{"compound": "a-HfSiO4–largely disordered BaPt interface", "method": "ML-r²SCAN", "remark": "a learned potential made the glass; this method failed a lab check", "eWF [eV]": 3.6}
{"compound": "a-HfO2–TlSb interface", "method": "ML-r²SCAN", "remark": "a learned potential made the glass; this method failed a lab check", "eWF [eV]": 4.2}